Values estimated by a neural network for known or invented materials (not simulated directly):

ML-r2SCAN gives BrCu6O8Yb (Fm-3m) an ω_p of 1.07 eV.

ML-r2SCAN, from the Fermi surface predicts that Cu2Re (I4/m) has an average plasma frequency of 4.57 eV.

ML-r2SCAN predicts that CrNb14Ti (Pmna) has an ω_p of 5.06 eV.

ML-r2SCAN predicts that Ni2MnPt3 (Cmmm) has an ω_p of 4.99 eV.

ML-r2SCAN gives MgRh2V (P4/mmm) an ω_p of 4.15 eV.

ML-r2SCAN gives Bi2CaZr2 (I4/mmm) an ω_p of 3.02 eV.

ML-r2SCAN predicts that AlGaHo2PdPt (P3m1) has an ω_p of 4.02 eV.

ML-r2SCAN gives Ca3Ag2InO6 (R-3m) an ω_p of 1.18 eV.

ML-r2SCAN predicts that ordered HfSn0.5Si1.5 (Amm2) has an ω_p of 3.88 eV.

ML-r2SCAN predicts that Ba3ScAg4 (P4/mmm) has an ω_p of 3.79 eV.

ML-r2SCAN gives MgMn4Pd15 (P4/mmm) an ω_p of 4.46 eV.

ML-r2SCAN predicts that IrNi2Zn3 (P-3m1) has an ω_p of 4.96 eV.